# ML estimates for known or invented materials (not calculations)

Hg$_{2}$ZnS$_{3}$ (mercury zinc sulfide) [Imm2] was studied in ML-r2SCAN shifted to the HSE06 gap, where its n(589 nm) equals 2.8.